According to ML-DFT-r2SCAN, In14GaSn in P4/mmm has an elastic tensor component C11 of 51 GPa.

At the ML-DFT-r2SCAN level, monoclinic Zn4In6BF29 in C2/m, No. 12 shows an elastic tensor component C11 of 143 GPa.

According to ML-r2SCAN+U and HSE06, orthorhombic zirconium vanadium oxide (ZrVO4) in Pmn2_1, No. 31 has an elastic tensor component C11 of 344 GPa.

At the ML-r2SCAN+rVV10 level, monoclinic C10H6AgSO2 in C2/c, No. 15 shows an elastic tensor component C11 of 28 GPa.

According to ML-DFT-r2SCAN, hexagonal zirconium beryllium arsenide (ZrBe6As4) in P-6m2, No. 187 has an elastic tensor component C11 of 170 GPa.

At the ML-r2SCAN+U level, monoclinic gadolinium nickel yttrium oxide (GdNiY5O10) in P2_1/c, No. 14 shows an elastic tensor component C11 of 231 GPa.

According to ML-DFT-r2SCAN, monoclinic Sc-Ag-Pt compound Sc2Ag4Pt3 in C2/m, No. 12 has an elastic tensor component C11 of 193 GPa.

According to ML-DFT-r2SCAN, orthorhombic La-Rh-Ir-Ga compound La2RhIrGa2 in Pmc2_1, No. 26 has an elastic tensor component C11 of 131 GPa.